ML-r²SCAN gives MoPd4Pt4 (I4/mmm) a Debye temperature of 306 K. ML-r2SCAN+rVV10 gives triclinic C10H11CdBrO8 (P-1, triclinic) a Debye temperature of 284 K.